Machine-learning estimates, not calculations

B on Ge's site next to F on O's site in α-quartz GeO2 (P3121) was studied in surrogate HSE06, where its binding energy E_b (energy cost of separating the pair) for (B_Ge–F_O)^{•} from B_Ge^{×} + F_O^{•} equals 1.05 eV.

The Zr_Si–O_N complex in β-trisilicon tetranitride (P63/m) was studied in estimated HSE06 (remark: shallow levels aren't counted), where its (1−/1+) defect level above the top of the valence band equals 3.73 eV.

The Si_i–Cl_C complex in 3C-carborundum was studied in ML-HSE06, where its binding energy E_b (energy cost of separating the pair) for n-type limit, E_F = E_c equals 1.65 eV.

The Ta_Zr–S_O complex in zirconium(IV) silicate (I41/amd) was studied in estimated HSE06 (remark: shallow levels aren't counted), where its (3−/1−) defect level above the top of the valence band equals 6.25 eV.

P on Si's site next to Se on O's site in alpha-quartz SiO2 (P3221) was studied in estimated HSE06, where its binding energy E_b (energy cost of separating the pair) for neutral defects equals 0.81 eV.

The F_i–Cr_i complex in sinoite (disilicon dinitride oxide) was studied in surrogate HSE06, where its binding energy E_b (energy cost of separating the pair) for neutral defects equals 4.14 eV.

Within ML-estimated HSE06, the Cu_i–Na_Si complex in hafnium(IV) silicate (I41/amd) is found to have a binding energy E_b (energy cost of separating the pair) for (Na_Si–Cu_i)′′ from Na_Si′′′ + Cu_i^{•} of 1.92 eV.

Ni_i migration in hafnium dioxide (Pca21) (polar orthorhombic, triply positive) was studied in estimated r²SCAN, where its migration barrier equals 2.73 eV.

Within surrogate r²SCAN, S_i migration in carbon (Fd-3m) (diamond-cubic, doubly positive) is found to have a migration barrier of 2.46 eV.

The Cu_i–N_As complex in CuAu-type InGaAs2 (an ordered alloy) was studied in ML-estimated HSE06, where its binding energy E_b (energy cost of separating the pair) for (N_As–Cu_i)^{•} from N_As^{×} + Cu_i^{•} equals 0.12 eV.

The Ti_B–C_As complex in zinc-blende boron monoarsenide was studied in ML-estimated HSE06, where its binding energy E_b (energy cost of separating the pair) for (C_As–Ti_B)′ from C_As′ + Ti_B^{×} equals 0.74 eV.

Within ML-HSE06, the Ti_Y–Fe_Y complex in bixbyite yttrium(III) oxide is found to have a binding energy E_b (energy cost of separating the pair) for (Fe_Y–Ti_Y)^{•} from Fe_Y^{×} + Ti_Y^{•} of 0.26 eV.

Within surrogate HSE06, the Fe_i–Ti_Al complex in 2H-aluminium nitride is found to have a binding energy E_b (energy cost of separating the pair) for (Ti_Al–Fe_i)^{•} from Ti_Al^{•} + Fe_i^{×} of 0.58 eV.

Within surrogate HSE06, the Mn_i–Si_O complex in rutile tin(IV) oxide is found to have a binding energy E_b (energy cost of separating the pair) for (Si_O–Mn_i)^{••••} from Si_O^{••} + Mn_i^{••} of -0.31 eV.

Within ML-HSE06, the O_i–Si_Ga complex in indium gallium zinc oxide (P2/m) (an ordered alloy) is found to have a binding energy E_b (energy cost of separating the pair) for (Si_Ga–O_i)^{•} from Si_Ga^{•} + O_i^{×} of 0.21 eV.

Within ML-r²SCAN, Pd_i migration in tin(II) oxide (P4/nmm) (tetragonal, doubly positive) is found to have a migration barrier of 0.85 eV.